Estimates for ideal, clean interfaces

{"formula": "tetragonal Bi2O2Se (103) on orthorhombic perovskite BaPbO3 (001)", "xc": "ML-r2SCAN+rVV10", "work per unit area to separate the interface into two free surfaces [J m⁻²]": 1.14}
{"formula": "Fd-3m LiGa(111) on Pnnm PtGe2(110)", "xc": "ML-r2SCAN+rVV10", "work per unit area to separate the interface into two free surfaces [J m⁻²]": 1.47}
{"formula": "I-42m Cu2CdSnTe4(101) on Pnnm FeP2(001)", "xc": "ML-r2SCAN+rVV10", "work per unit area to separate the interface into two free surfaces [J m⁻²]": 1.42}
{"formula": "P63/mmc Pt2B(0001) on I4/mmm SrO2(001)", "xc": "ML-r2SCAN+rVV10", "remark": "this method failed a lab check: work of separation", "work per unit area to separate the interface into two free surfaces [J m⁻²]": 0.93}
{"formula": "cubic BaF2 (111) on low-temperature CrI3 (0001)", "xc": "ML-r2SCAN+rVV10", "work per unit area to separate the interface into two free surfaces [J m⁻²]": 0.21}
{"formula": "L12 Ni3Si (110) on pyrochlore Bi2Ru2O7 (100)", "xc": "ML-r2SCAN+rVV10", "work per unit area to separate the interface into two free surfaces [J m⁻²]": 2.51}
{"formula": "rhombohedral YI3 (0001) on trigonal ZrSe2 (0001)", "xc": "ML-r2SCAN+rVV10", "work per unit area to separate the interface into two free surfaces [J m⁻²]": 0.2}
{"formula": "Sc (0001) coating on IrO2 (101)", "xc": "ML-r2SCAN+rVV10", "remark": "this method has passed no lab check, and failed one on pairs that react", "reversible work per unit area to separate the interface into two free surfaces [J m⁻²]": 6.74}
{"formula": "Fe(110) on BaO(001) (rock salt structure)", "xc": "ML-r2SCAN+rVV10", "remark": "this method failed a lab check: a work of adhesion's change between two substrates", "reversible work per unit area to separate the interface into two free surfaces [J m⁻²]": 0.92}
{"formula": "Cmcm CaSO4(010) on P42/nmc HfO2(001)", "xc": "ML-r2SCAN+rVV10", "work per unit area to separate the interface into two free surfaces [J m⁻²]": 0.7}
{"formula": "MAX-phase Zr2InN (0001) on rhombohedral Bi2GeTe4 (0001)", "xc": "ML-r2SCAN+rVV10", "remark": "this method failed a lab check: work of separation", "work per unit area to separate the interface into two free surfaces [J m⁻²]": 2.34}
{"formula": "orthorhombic BaAg2 (011) on hexagonal BaNiO3 (10-10)", "xc": "ML-r2SCAN+rVV10", "remark": "this method failed a lab check: work of separation", "work per unit area to separate the interface into two free surfaces [J m⁻²]": 1.81}
{"formula": "monoclinic Pt6Si5 (001) on hexagonal MgB2 (0001)", "xc": "ML-r2SCAN+rVV10", "work per unit area to separate the interface into two free surfaces [J m⁻²]": 3.68}
{"formula": "monoclinic Ni3Sn4 (001) on cubic LaSn3 (111)", "xc": "ML-r2SCAN+rVV10", "work per unit area to separate the interface into two free surfaces [J m⁻²]": 1.55}
{"formula": "orthorhombic Nb5B6 (010) on γ-Li3PO4 (100)", "xc": "ML-r2SCAN+rVV10", "remark": "this method failed a lab check: work of separation", "work per unit area to separate the interface into two free surfaces [J m⁻²]": 0.74}
{"formula": "orthorhombic CoB (001) on orthorhombic AlInN2 (100) [wurtzite (11-20)]", "xc": "ML-r2SCAN+rVV10", "remark": "this method failed a lab check: work of separation", "work per unit area to separate the interface into two free surfaces [J m⁻²]": 2.74}
{"formula": "CuAu (101) coating on quartz-structured GeO2 (0001)", "xc": "ML-r2SCAN+rVV10", "remark": "this method failed a lab check: a work of adhesion's change between two substrates", "reversible work per unit area to separate the interface into two free surfaces [J m⁻²]": 0.54}
{"formula": "Cu (001) coating on CaF2 (110)", "xc": "ML-r2SCAN+rVV10", "remark": "this method failed a lab check: a work of adhesion's change between two substrates", "reversible work per unit area to separate the interface into two free surfaces [J m⁻²]": 0.53}
{"formula": "CrSi2-type TaGe2 (10-10) on cubic InP (110)", "xc": "ML-r2SCAN+rVV10", "remark": "this method failed a lab check: work of separation", "work per unit area to separate the interface into two free surfaces [J m⁻²]": 1.61}
{"formula": "Zr (0001) coating on Mo-terminated MoB2 (0001)", "xc": "ML-r2SCAN+rVV10", "remark": "this method has passed no lab check, and failed one on pairs that react", "reversible work per unit area to separate the interface into two free surfaces [J m⁻²]": 4.15}
{"formula": "tetragonal WSi2 (101) on hexagonal Co (10-10)", "xc": "ML-r2SCAN+rVV10", "work per unit area to separate the interface into two free surfaces [J m⁻²]": 4.12}
{"formula": "orthorhombic TiSi (110) on FeB-type ZrGe (001)", "xc": "ML-r2SCAN+rVV10", "work per unit area to separate the interface into two free surfaces [J m⁻²]": 2.57}
{"formula": "monoclinic ZrTe3 (001) on cubic NiMnSb (100)", "xc": "ML-r2SCAN+rVV10", "work per unit area to separate the interface into two free surfaces [J m⁻²]": 1.55}
{"formula": "rhombohedral Bi (0001) on monoclinic Ir4Si5 (001)", "xc": "ML-r2SCAN+rVV10", "work per unit area to separate the interface into two free surfaces [J m⁻²]": 1.08}
{"formula": "tetragonal Hf3Si2 (110) on tetragonal Nb5Te4 (100)", "xc": "ML-r2SCAN+rVV10", "work per unit area to separate the interface into two free surfaces [J m⁻²]": 2.79}
{"formula": "trigonal Mg3Sb2 (10-11) on cubic InSb (111)A", "xc": "ML-r2SCAN+rVV10", "work per unit area to separate the interface into two free surfaces [J m⁻²]": 0.63}
{"formula": "I4/mcm Co2B(101) on Fd-3m Si(110)", "xc": "ML-r2SCAN+rVV10", "remark": "this method failed a lab check: work of separation", "work per unit area to separate the interface into two free surfaces [J m⁻²]": 3.78}
{"formula": "tetragonal TaAs (103) on tetragonal CuAl2 (110)", "xc": "ML-r2SCAN+rVV10", "work per unit area to separate the interface into two free surfaces [J m⁻²]": 1.93}
{"formula": "CsCl-type ErMg (111) on hexagonal BeO (10-10)", "xc": "ML-r2SCAN+rVV10", "remark": "this method failed a lab check: work of separation", "work per unit area to separate the interface into two free surfaces [J m⁻²]": 1.61}
{"formula": "orthorhombic Nb2B3 (010) on cubic Ge (100)", "xc": "ML-r2SCAN+rVV10", "remark": "this method failed a lab check: work of separation", "work per unit area to separate the interface into two free surfaces [J m⁻²]": 2.89}
{"formula": "I41md NbP(101) on Pm-3m Ti3AlC(110)", "xc": "ML-r2SCAN+rVV10", "work per unit area to separate the interface into two free surfaces [J m⁻²]": 4.65}
{"formula": "rhombohedral Ti5Al2C3 (0001) on hexagonal Dy (0001)", "xc": "ML-r2SCAN+rVV10", "work per unit area to separate the interface into two free surfaces [J m⁻²]": 2.91}